Output of a DFT surrogate for real and hypothetical materials (not calculations).

* junction between Mg<sub>0.375</sub>Zn<sub>0.625</sub>O and Al<sub>0.75</sub>Ga<sub>0.25</sub>N grown on AlN(10−10): ML-HSE06+SOC (remark: this method failed a lab check) conduction band discontinuity ΔE<sub>c</sub> (positive if higher in the second layer) 0.82 eV
* a-Al–Mg–O–N (35.9 at.% Al, 5.8 at.% Mg, 55.3 at.% O and 2.9 at.% N): ML-r2SCAN+rVV10 (remark: a learned potential made the glass) per-atom formation energy -3.09 eV atom⁻¹